Surrogate-model predictions

surrogate r2SCAN+rVV10 gives the W<sub>2</sub>B(001)/BeTe(110) interface (remark: this method failed a lab check: work of separation) a work of separation of 2.4 J/m².

surrogate r2SCAN+rVV10 predicts that Fm-3m Xe(110) on Cmcm NaAlF4(010) has a work of separation of 0.1 J/m².

surrogate r2SCAN+rVV10 gives P-31c Ti6O(10-10) on Fm-3m YB12(111) a work of separation of 7.3 J/m².

surrogate r2SCAN+rVV10 predicts that C2/m TiO(20-1) on R-3m Bi2Se3(0001) (remark: this method failed a lab check: work of separation) has a work of separation of 1.6 J/m².

surrogate r2SCAN+rVV10 predicts that the TiNiSn(110)/cubic LaAlO<sub>3</sub>(110) interface has a work of separation of 2 J/m².

surrogate r2SCAN+rVV10 gives the HfMo<sub>2</sub>(100)/BaCO<sub>3</sub>(101) interface (remark: this method failed a lab check: work of separation) a work of separation of 1.3 J/m².

surrogate r2SCAN+rVV10 predicts that Pt(001)/TaN(11−20) (ε-TaN structure) (remark: this method has passed no lab check, and failed one on pairs that react) has a work of separation of 2.5 J/m².

surrogate r2SCAN+rVV10 gives Sc(0001)/PbWO<sub>4</sub>(101) (scheelite structure) (remark: this method failed a lab check: a work of adhesion's change between two substrates) a work of separation of 2.5 J/m².

surrogate r2SCAN+rVV10 gives the Pd<sub>2</sub>B(101)/Sc<sub>5</sub>Si<sub>3</sub>(10-10) interface a work of separation of 3.4 J/m².

surrogate r2SCAN+rVV10 predicts that the Na(111)/rhombohedral InSe(0001) interface (remark: this method failed a lab check: work of separation) has a work of separation of 0.5 J/m².

surrogate r2SCAN+rVV10 gives Cu(001)/HfSi(111) (FeB structure) (remark: this method has passed no lab check, and failed one on pairs that react) a work of separation of 3 J/m².

surrogate r2SCAN+rVV10 predicts that the Sr<sub>4</sub>P<sub>2</sub>O(001)/AlAsO<sub>4</sub>(10-12) interface has a work of separation of 2.6 J/m².

surrogate r2SCAN+rVV10 gives the Nb<sub>3</sub>Al<sub>2</sub>C(100)/Ge<sub>4</sub>As<sub>2</sub>Te<sub>7</sub>(0001) interface (remark: this method failed a lab check: work of separation) a work of separation of 1.7 J/m².

surrogate r2SCAN+rVV10 predicts that Rh(111)/CeO<sub>2</sub>(110) (fluorite structure) (remark: this method failed a lab check: a work of adhesion's change between two substrates) has a work of separation of 1.6 J/m².

surrogate r2SCAN+rVV10 predicts that the TaO<sub>2</sub>(100)/ScPd<sub>3</sub>(111) interface has a work of separation of 2.1 J/m².

surrogate r2SCAN+rVV10 predicts that Mg(0001) on YB2(10−11) (aluminium diboride structure) (remark: this method has passed no lab check, and failed one on pairs that react) has a work of separation of 1.6 J/m².

surrogate r2SCAN+rVV10 predicts that P63/m Nb3S4(10-10) on Ia-3d Y3Al5O12(110) (remark: this method failed a lab check: work of separation) has a work of separation of 2 J/m².

surrogate r2SCAN+rVV10 gives Ga(010)/K-terminated KMgF<sub>3</sub>(001) (cubic perovskite structure) (remark: this method failed a lab check: a work of adhesion's change between two substrates) a work of separation of 0.3 J/m².

surrogate r2SCAN+rVV10 predicts that the ThIr<sub>5</sub>(0001)/cubic HfO<sub>2</sub>(111) interface (remark: this method failed a lab check: work of separation) has a work of separation of 1.7 J/m².

surrogate r2SCAN+rVV10 gives the Ir<sub>3</sub>Ge<sub>7</sub>(100)/WN(10-10) interface a work of separation of 1.4 J/m².

surrogate r2SCAN+rVV10 gives the Sr<sub>2</sub>Nb<sub>5</sub>O<sub>9</sub>(001)/Ti<sub>3</sub>Al(0001) interface a work of separation of 2.4 J/m².

surrogate r2SCAN+rVV10 gives Pm-3m NdZn(111) on I41/amd WB(001) a work of separation of 3.1 J/m².

surrogate r2SCAN+rVV10 gives Sr(001)/TiAl-terminated Ti<sub>3</sub>AlN(001) (antiperovskite structure) (remark: this method has passed no lab check, and failed one on pairs that react) a work of separation of 1.2 J/m².

surrogate r2SCAN+rVV10 predicts that R-3m Bi4Se3(0001) on P-3m1 CaO2H2(0001) (remark: this method failed a lab check: work of separation) has a work of separation of 0.2 J/m².

surrogate r2SCAN+rVV10 predicts that the Pd<sub>3</sub>Sn(100)/InGaO<sub>3</sub>(0001) interface (remark: this method failed a lab check: work of separation) has a work of separation of 1.2 J/m².

surrogate r2SCAN+rVV10 gives the SiGe(110)/AuBr(001) interface a work of separation of 0.3 J/m².

surrogate r2SCAN+rVV10 predicts that the La<sub>4</sub>O<sub>4</sub>Se<sub>3</sub>(100)/cubic CuI(100) interface has a work of separation of 0.5 J/m².

surrogate r2SCAN+rVV10 gives Cu(111)/SrO(110) (rock salt structure) (remark: this method failed a lab check: a work of adhesion's change between two substrates) a work of separation of 1.3 J/m².

surrogate r2SCAN+rVV10 predicts that the CoPt(001)/WC(10-11) interface has a work of separation of 4.7 J/m².

surrogate r2SCAN+rVV10 predicts that Pm-3m MgPd(110) on Pm-3m HfRu(100) has a work of separation of 3.3 J/m².

surrogate r2SCAN+rVV10 gives the Tm<sub>2</sub>O<sub>3</sub>(110)/LaOF(100) interface a work of separation of 1.5 J/m².

surrogate r2SCAN+rVV10 gives Imma BaAg2(011) on P-6m2 WC(10-11) a work of separation of 1.8 J/m².